Estimates, from a fitted model

Columns: ML-estimated bulk modulus [GPa]; ML-estimated Young modulus [GPa]; ML-estimated formation enthalpy [eV/atom]; ML-estimated Debye characteristic temperature [K]
KTi3FeF16, 31 51 -3.35 340
Al4GeC4 (P63mc), 170 250 -0.15 730
Ir2B, 330 270 -0.13 330
RbEu(MgP)4, 41 69 -0.99 320
Dy2O11Se4, 40 55 -1.88 260
cerium(IV) germanate (CeGeO4), 170 170 -2.84 440
LaPt4Sb12, 100 100 -0.52 220
EuNi2.88Cu0.12Hf0.48, 110 120 -0.36 260